Estimates for ideal, clean interfaces

estimated r²SCAN+rVV10 gives CuTe(001) (Pmmn)/YPO$_4$(110) (I4$_1$/amd) (remark: this method failed a lab check: work of separation) a W$_{sep}$ of 0.2 J m-2.